These calculated values have been blurred a little, so none is exact.

Method: approximate HSE06; property: transition level below conduction band (0/-1); structure: Va_{O}–La_{Zr} in monoclinic ZrO2; value: 0.8 eV.
Within approximate r²SCAN, the energy relative to the main interface site (in place of N, in the first atomic layer of In0.25Ga0.75N) for interfacial N-site S in the In0.25Ga0.75N/GaN(0001) heterostructure (incorporated dose: 2.85x10^14 at/cm2) comes to 0.00 eV.
Evaluating the upper bound on the migration barrier (in all three dimensions) for migration of the S interstitial in InGaZnO4 (indium gallium zinc oxide) (P2/m, ordered crystalline, q = +2) with approximate r²SCAN gives 2.77 eV.
When substitutional S on the Ge site at the GaAs/Ge(001) interface (incorporated dose: 1.55x10^14 at/cm2) is treated with approximate r²SCAN, the shift of the band offsets (GaAs less Ge) is about 0.43 eV.
What does approximate r2SCAN+rVV10 with HSE06 band edges give for the electron barrier of the β-DyH2(110)/bixbyite Gd2O3(110) contact (remark: this method failed a lab check: a barrier's change between two metals on one substrate; 4f levels left out)? about 0.6 eV.
Result for I4/m XeIF7(112) on F-43m CdS(110), approximate r2SCAN+rVV10 with HSE06 band edges level, conduction offset (film less substrate): -0.14 eV.
For rhodium containing dissolved cobalt at 500 kelvin, approximate r²SCAN gives the segregation energy at the deepest site as 0.0 eV.
The table lists the approximate r²SCAN migration barrier (in all three dimensions) for the Sb–vacancy pair moving on the As sublattice in ordered In0.5Ga0.5As (P-4m2, ordered zinc-blende, q = +1) as about 2.56 eV.
Using approximate HSE06, we find that the metastable transition level below conduction band (-1/-2) for Va_{Zr}–Ge_{Zr} in baddeleyite (ZrO2) (remark: the host may rearrange around Ge_Zr–v_Zr(-2)) is about 3.00 eV.
As for the β-Al0.75Ga1.25O3/β-Al1.25In0.25Ga0.5O3 heterojunction, coherently strained to (010)-oriented β-Al0.75Ga1.25O3, the electron barrier from the first layer into the second with approximate dielectric-dependent hybrid with spin–orbit coupling comes out at about -0.06 eV.
For H_{i}–Va_{Ge} in Ge-I, we find the approximate r²SCAN binding energy (positive if they attract) (v_Ge(-1) + H_i(+1) → v_Ge–H_i(0)) to be 1.53 eV.
This section concerns N_{C}–B_{C} in 4H-SiC, whose binding energy (positive if they attract) (B_C(-1) + N_C(+1) → B_C–N_C(0)) in approximate r²SCAN is about 0.40 eV.
With exchange and correlation described by approximate HSE06, the binding energy (positive if they attract) (between neutral defects) for Va_{B}–Be_{B} in h-BN (P63/mmc) (remark: Be_B–v_B(0) can rearrange into a lower defect; Be_B–v_B(0) has rearranged away from the named sites; Be_B–v_B can rearrange into a lower defect; v_B can rearrange into a lower defect) is 2.6 eV.
In approximate r2SCAN (VASP, relaxed), the shift of the electron barrier associated with S for Si in the film (site 3, with 5 Ti and 2 Si as neighbours) at a contact of amorphous Ti0.50Si0.50 on Si, sample 3 is 0.0 eV.
